1. Hf3 Sc1 in Pm-3m, no. 221: ML-DFT (r2SCAN) plasma frequency 4.21 eV
2. Ba3 In1 O9 Se2 in R-3, no. 148: ML-DFT (r2SCAN) plasma frequency 1.61 eV
3. Ag1 N1 Ti2 Zr1 in P4/mmm, no. 123: ML-DFT (r2SCAN) plasma frequency 2.81 eV
4. La5 Pb3 S1 in P63/mcm, no. 193: ML-r2SCAN, from the Fermi surface mean plasma frequency 1.31 eV